Approximate values from a learned model (not calculations).

We ran ML-r²SCAN on potassium lanthanum tetraphosphate (space group P21) and found that its electronic part of the relative permittivity (ε_el) is 2.56.
We ran ML-r²SCAN on Ca12Sc4Nb3Ga11O42 (space group P-1) and found that its electronic part of the relative permittivity (ε_el) is 4.12.